Surrogate-model predictions

Formula & Theory & Remark & Work of separation [J/m²] \\
\hline
Cmcm HfGe2(010) on Fm-3m HfB12(100) & ML-estimated r2SCAN+rVV10 & - & 3.5 \\
R-3m RbErO2(0001) on P-3m1 MgBr2(0001) & ML-estimated r2SCAN+rVV10 & - & 0.2 \\
MnP-type PtSi(210)/Co(0001) interface & ML-estimated r2SCAN+rVV10 & this method has passed no lab check, and failed one on pairs that react & 2.9 \\
cubic AuZn(100)/monoclinic LaNbO$_{4}$(110) junction & ML-estimated r2SCAN+rVV10 & this method failed a lab check: work of separation & 1 \\
hexagonal AuSn(10$\bar{1}$0)/tetragonal La$_{2}$O$_{2}$Te(101) junction & ML-estimated r2SCAN+rVV10 & this method failed a lab check: work of separation & 0.8 \\
fcc Co(110)/tetragonal CoGa$_{3}$(001) junction & ML-estimated r2SCAN+rVV10 & - & 3.7 \\
hexagonal LaCu$_{2}$(0001)/cubic InP(111)B junction & ML-estimated r2SCAN+rVV10 & this method failed a lab check: work of separation & 2.7 \\
orthorhombic Nb$_{2}$B$_{3}$(010)/rhombohedral Y$_{2}$C(10$\bar{1}$4) junction & ML-estimated r2SCAN+rVV10 & - & 2.7 \\